Surrogate-model predictions

Compound & System & Method & Migration barrier [eV] \\
\hline
diamond-cubic C & Agᵢ diffusion, q = 0 & ML-DFT-r2SCAN & 0.7 \\
tetragonal ZrO₂ & Tiᵢ diffusion, q = +3 & estimated DFT-HSE06 & 2.34 \\